Predictions of a model fitted to DFT for known or invented materials:

ZnO(0001) covered by Nb₃Ge by ML-r2SCAN with HSE06 band edges (remark: this method failed a lab check) => electron barrier height -0.58 eV
BAs(001) covered by TiIr₃ by ML-r2SCAN with HSE06 band edges (remark: this method failed a lab check) => electron barrier height 1.28 eV
GaN(0001̄) covered by GdSi by ML-r2SCAN with HSE06 band edges (remark: this method failed a lab check; 4f levels left out) => electron barrier height 0.73 eV
YS on BAs(001) by ML-r2SCAN with HSE06 band edges (remark: this method failed a lab check) => electron barrier height 1.69 eV